Learned estimates of DFT results for materials that may not exist

Task: estimate the ML-r2SCAN+rVV10 with HSE06 band edges result for the ZnSnP2(110)/ZnO(0001)A heterointerface.
Answer: valence band offset E_v(ZnSnP2) − E_v(ZnO) 1.58 eV

Q: What does ML-PBEsol give for Sc3Se2O (P42/nmc, no. 137)?
A: The intrinsic resistivity at 300 K is 82 uOhm cm.

Task: estimate the ML-r2SCAN with HSE06 band edges result for the VRh3/SiGe(110) contact (remark: this method failed a lab check).
Answer: barrier height Φ_Bn 0.80 eV

Q: What does an ML model of a dielectric-dependent hybrid with spin–orbit coupling give for a La0.5Bi0.5InO3/Ba0.5Pb0.5HfO3 heterostructure on a (001) SrZr0.75Sn0.25O3 substrate (remark: this method failed a lab check)?
A: The valence band offset E_v(La0.5Bi0.5InO3) − E_v(Ba0.5Pb0.5HfO3) is 0.19 eV.

Q: What does ML-r2SCAN give for the (110) face of titanium tantalum carbide Ti2TaC2 (C2/c, no. 15)?
A: The surface energy per unit area is 2.83 J/m2.

Task: estimate the ML-r2SCAN+rVV10 result for the (11-20) face of indium zirconium selenide In3ZrSe6 (P6222, no. 180).
Answer: WF 4.72 eV

Task: estimate the ML-HSE06 result for VGe2O6 (C2/c, no. 15).
Answer: ion-clamped dielectric constant 3.74

Q: What does an ML model of the study of adsorption in HSE06 (starting from r2SCAN's structures) give for intermetallic La2IrSn(101) (P21/m, no. 11)?
A: The oxygen adsorption energy calculated with the HSE06 hybrid functional is -2.07 eV.

Q: What does ML-r2SCAN give for intermetallic Ba3Cu2(0001) (P-3m1, no. 164)?
A: The WF is 2.48 eV.

Q: What does ML-r2SCAN give for the (11-26) face of potassium strontium beryllium chloride K2SrBe2Cl8 (R-3m, no. 166) (from the bulk band edges)?
A: The VBM depth below vacuum is 7.56 eV.

Task: estimate the ML-r2SCAN result for largely disordered Sr on amorphous Al2O3 (remark: a learned potential made the glass; this method failed a lab check).
Answer: Φ_m,eff 3.17 eV

Task: estimate the ML-r2SCAN+rVV10 result for the rubidium potassium sodium fluoride RbKNa2F4 (P2/m, no. 10).
Answer: hole effective mass m_h* 6.2 m_0

Q: What does ML-r2SCAN+rVV10 with HSE06 band edges give for the GeSe(100)/AlAs(110) heterointerface?
A: The valence band offset E_v(GeSe) − E_v(AlAs) is 0.33 eV.

Task: estimate the ML-RPBE result for the (110) surface of Ta4Pt5Ge5 (I-4).
Answer: DFT-RPBE adsorption energy E_ads of N -0.83 eV

Task: estimate the ML-DD-RSH-CAM result for interstitial H (H_i) in silver vanadium oxide AgVO3 (Cm, no. 8) (remark: further charges may be stable).
Answer: (+/0) donor level above the valence band 1.28 eV

Task: estimate the ML-r2SCAN+D3 result for melt-quenched amorphous Ge11Te89 (remark: a learned potential made the glass).
Answer: predicted electronic band gap ignoring tail states 0.89 eV